- Nb₆ZnRu (Pm3̄, no. 200): ML-DFT-r2SCAN plasma frequency 3.53 eV
- amorphous Sn49Ti44Pd7 oxide: ML-r²SCAN+rVV10 (remark: a learned potential made the glass) density 5.47 g/cm³
- antimony-sulfur glass (38 at.% Sb and 62 at.% S): ML-r²SCAN+D3 (remark: a learned potential made the glass) formation energy -0.21 eV/atom
- cubic MgSc₂S₄(110)/trigonal SnS₂(0001) junction: ML-r²SCAN+rVV10 (remark: this method failed a lab check) work of separation 0.21 J/m²